Rough figures, taken from calculations and perturbed at random.

The approximate r²SCAN+rVV10 with HSE06 band edges functional places the electron barrier for CsCl-type TbMg(100)/cubic MnS(100) (remark: this method failed a lab check: a barrier's change between two metals on one substrate; 4f levels left out) at 1.24 eV.
At the approximate r²SCAN+rVV10 level, the work of separation for the Al-terminated AlB2(10−14)–Al(111) interface is about 2.1 J/m².
For a defect pair of H at an interstitial site and an O substitutional on F in CaF2 (Fm-3m, #225), the metastable transition level above valence band (0/-1) expected from approximate r2SCAN is about 7.94 eV.
Within approximate HSE06 + SOC, the electron barrier from the first layer into the second for the Hg0.3125Mg0.6875S0.625Te0.375/Ga0.625Al0.375Sb heterojunction, pseudomorphic on GaSb(110) (remark: this method failed a lab check: barrier for electrons) comes to about 0.8 eV.
The approximate r²SCAN+rVV10 with HSE06 band edges data give the valence offset (film less substrate) for the orthorhombic AgCu2PS4(010)/orthorhombic Y3TaO7(110) heterointerface as about 2.80 eV.
The activation energy of diffusion that approximate r2SCAN assigns to Ag migration by the vacancy mechanism in Co (P63/mmc, hcp, on Co's site, paired with a vacancy of Co) is 2.7 eV.
With exchange and correlation described by approximate r²SCAN+rVV10, the unrelaxed work of separation for Td-WTe2/1L arsenene is 0.37 J/m².
The transition level below conduction band (0/-2) obtained with approximate HSE06 for C on Al's site next to C on Al's site in alpha-Al2O3 (R-3c) (remark: the host may rearrange around C_Al–C_Al(0); C_Al–C_Al(0) may not be converged) is about 3.3 eV.
The approximate r²SCAN+rVV10 with HSE06 band edges prediction for the hole barrier from the lower sheet into the upper of a GaSe/Bi2Se3 heterobilayer (remark: this method failed a lab check: barrier for holes) is 0.21 eV.
[approximate r2SCAN] The segregation energy (from the interior of Si) for H as an interstitial at the interface of Ge on Si(110) (1.59×10¹⁴ per cm²) is 0.0 eV.
Estimated binding energy (positive if they attract) (Cl_Se(+1) + O_Se(0) → Cl_Se–O_Se(+1)) for Cl on Se's site next to O on Se's site in 2H-WSe2 (P63/mmc) (approximate r2SCAN): 0.30 eV.
With the approximate HSE06 functional, the migration barrier (in all three dimensions) for P_i diffusion in rhombohedral LaAlO3 (1- charge state) (remark: r2SCAN's barrier changed by -0.32 eV from the smaller supercell to the larger, so it may not be converged in the cell's size) works out to about 0.53 eV.
Turning to a defect pair of Li at an interstitial site and a C substitutional on O in β-Ga2O3 (C2/m, #12), the approximate r2SCAN transition level above valence band (+1/-1) amounts to 2.74 eV.
